Na₄NpN₅ in P3m1, no. 156
functional: ML-r2SCAN
remark: without LO-TO splitting
highest Γ-point phonon frequency: 1256 cm^-1

a-Si₀.₅₉Al₀.₃₈Y₀.₀₃O₀.₉N₀.₆
functional: an ML model of a learned potential
density (d): 2.88 g cm⁻³

RuAl(110) on a Ti-terminated 211 MAX-structured Ti₂SC(0001) substrate
functional: ML-r2SCAN+rVV10
remark: this method failed a lab check
interfacial work of separation: 4.76 J/m²

MgZnTeS in R3m
functional: ML-r2SCAN+rVV10
estimated VBM–CBM gap: 2.02 eV

ordered CuIn₀.₅Al₀.₅Te₂ in I-4, no. 82, substitutional Ta impurity at the In site
functional: ML-r2SCAN+rVV10 with HSE06 band edges
remark: further charges may be stable
acceptor ionization energy (-/0): 1.31 eV

Sr₂Pt₄ZnGe₃ in P-4m2, no. 115, (103) surface
functional: ML-r2SCAN
γ_surf: 0.91 J/m²

MgAlSiO3(BO3) in R3
functional: ML-r2SCAN+U
heat of formation: -3.01 eV/atom

CuZn(110) on a rock salt-structured TiN(001) substrate
functional: ML-r2SCAN+rVV10
remark: this method failed a lab check
interfacial work of separation: 1.63 J/m²

MgGe₂O₅ in P-1, no. 2, substitutional F impurity at the O site
functional: ML-r2SCAN with HSE06 band edges
remark: further charges may be stable
acceptor ionization energy (-/0): 4.32 eV

SrAl₂SnSi in P-6, no. 174
functional: ML-r2SCAN
rigidity modulus: 29.8 GPa

YW₄ in I4/m, no. 87
functional: ML-r2SCAN
rigidity modulus: 80 GPa

ordered Mg₁.₅Zn₀.₅NF in Imm2, no. 44, (110) surface, from the bulk band edges
functional: ML-r2SCAN+rVV10
ionization potential (IP): 4.09 eV

Li₄Co₃Gd₃O₇(TeO₆)(TeO₃) in Cm, no. 8
functional: ML-r2SCAN+U
estimated VBM–CBM gap: 2.13 eV

Fe₃₉Co₂₈B₂₁P₁₂ metallic glass
functional: ML-r2SCAN
remark: a learned potential made the glass
mass per unit volume: 7.27 g cm⁻³

YAgNiF6 in P-31c
functional: ML-r2SCAN+U and HSE06
static dielectric constant: 6.6

La₃TaO₇(001) deposited on Ba₂ZnBi₂(010)
functional: ML-r2SCAN+rVV10
remark: this method failed a lab check
interfacial work of separation: 0.87 J/m²

HfMo₂ in contact with Si(111), with B segregated at the interface
functional: ML-r2SCAN
interface energy: 0.16 J/m²

AgGe₃ in Pmmn, no. 59, (100) surface
functional: ML-r2SCAN
work function φ: 4.55 eV

chalcopyrite silver aluminum ditelluride
functional: ML-r2SCAN+rVV10
m_e*: 0.145 m₀

AlIrIn in Pmmm, no. 47, neutral In vacancy, μ_In at the In-rich limit
functional: ML-r2SCAN
E_form: 1.71 eV

Ia-3 In2O3(110) on Pnma CaTiO3(010)
functional: ML-r2SCAN+rVV10 with HSE06 band edges
valence-band offset (In₂O₃ minus CaTiO₃): -0.16 eV

amorphous SiO₂/HfO₂ stack with an oxide layer whose cations are 75% rubidium and 25% carbon
functional: ML-r2SCAN
remark: a learned potential made the glass; this method failed a lab check; the HfO2 is largely crystalline
Vth change: -1.849 V

CaMg₃Ta₃Au₅ in P31c, no. 159, (10-12) surface
functional: ML-r2SCAN
work function φ: 3.87 eV

interface of K₀.₅Na₀.₅Ta₀.₇₅Sb₀.₂₅O₃ with Ba₀.₅Sr₀.₅HfO₃ on LaAl₀.₇₅Sc₀.₂₅O₃(001)
functional: an ML model of a dielectric-dependent hybrid + spin-orbit coupling
remark: this method failed a lab check
valence-band offset (K₀.₅Na₀.₅Ta₀.₇₅Sb₀.₂₅O₃ minus Ba₀.₅Sr₀.₅HfO₃): -0.30 eV